Estimates, from a fitted model

Columns: ML-estimated bulk modulus [gigapascals]; ML-estimated average atomic volume [Å³]; ML-estimated fusion temperature [K]; ML-estimated highest zone-center phonon frequency [cm⁻¹]; ML-estimated thermal conductivity [W/mK]
SnSb₂O₄ is 45, 16.6, 1112, 716, 2.30
Sr₂Mg₂Ge₃O₁₀ is 90, 13.4, 1676, 887, 2.70
LiNd₄ErSb₅ is 60, 29, 1939, 227, 3.58
rubidium phosphide [P6₃/mmc, hexagonal] is 14, 41, 870, 156, 0.80
Cs3H6S is 10, 23, 592, 1767, 1.07
YSn12Os4 is 110, 22, 1432, 220, 6.0
Ti₂CSe is 170, 13.4, 2540, 593, 21.2
CaReH₉ is 29, 9.1, 669, 2088, 2.55